compound & symmetry & functional & remark & maximum zone-center phonon frequency (no LO-TO splitting) [cm^-1] \\
\hline
MnMoNiO$_{6}$ & P4$_{2}$nm, tetragonal & ML-r2SCAN+U & without LO-TO splitting & 826 \\
PtSiTi & F$\bar{4}$3m, cubic & ML-r²SCAN & without LO-TO splitting & 322 \\
AtNZr & R$\bar{3}$m, rhombohedral & ML-r2SCAN+rVV10 & without LO-TO splitting & 578 \\
SrCdAuSb & F-43m & ML-r2SCAN+rVV10 & without LO-TO splitting & 131 \\
TiLaO3 & C2/c & ML-r2SCAN+U & without LO-TO splitting & 667 \\
AgGaS$_{4}$Si & I$\bar{4}$, tetragonal & ML-r²SCAN & without LO-TO splitting & 512 \\
Cu$_{2}$MgNa$_{3}$S$_{7}$SiSn & P$\bar{1}$, triclinic & ML-r²SCAN & without LO-TO splitting & 519 \\
Rb2ScSi4O10F & I4/m & ML-r²SCAN & without LO-TO splitting & 1153 \\
As$_{2}$BiRb$_{7}$Te$_{8}$ & C2/m, monoclinic & ML-r2SCAN+rVV10 & without LO-TO splitting & 205 \\
KTaWO6 & I213 & ML-r²SCAN & without LO-TO splitting & 980 \\
In2Ge & I-4m2 & ML-r²SCAN & without LO-TO splitting & 173 \\
C$_{16}$H$_{16}$ClNO$_{3}$S & P2$_{1}$, monoclinic & ML-r2SCAN+rVV10 & without LO-TO splitting & 3220 \\
Nd3AgSiS7 & P63 & ML-r2SCAN+rVV10 & without LO-TO splitting & 553 \\
MnO$_{3}$Po & P$\bar{1}$, triclinic & ML-r2SCAN+U & without LO-TO splitting & 616 \\
Mn3O5(OH) & Cm & ML-r2SCAN+U & without LO-TO splitting & 2820 \\
GaO$_{6}$PdTe & C2/c, monoclinic & ML-r²SCAN & without LO-TO splitting & 684 \\
Ca$_{2}$Cu$_{2}$Pt & Immm, orthorhombic & ML-r²SCAN & without LO-TO splitting & 217 \\
Ag$_{3}$As$_{4}$CdMg$_{4}$P$_{12}$Zn$_{8}$ & P$\bar{1}$, triclinic & ML-r²SCAN & without LO-TO splitting & 393 \\
RbGdP2S6 & P3m1 & ML-r²SCAN & without LO-TO splitting & 634 \\
CdCl$_{6}$KSb & P312, trigonal & ML-r2SCAN+rVV10 & without LO-TO splitting & 257 \\
Mg2CdSe2S & Cmc21 & ML-r2SCAN+rVV10 & without LO-TO splitting & 338 \\
RhSc & Pm$\bar{3}$m, cubic & ML-r²SCAN & without LO-TO splitting & 208 \\
Ag$_{2}$GaHgS$_{5}$Sc & P1, triclinic & ML-r2SCAN+rVV10 & without LO-TO splitting & 381 \\
Ba$_{2}$Li$_{5}$Se$_{6}$Y & C2/m, monoclinic & ML-r²SCAN & without LO-TO splitting & 392 \\